Q: What does ML-r²SCAN+rVV10 give for monoclinic C22H12Br2N2O2 (Pc)?
A: The hole effective mass m_p* is 5.4 m_e.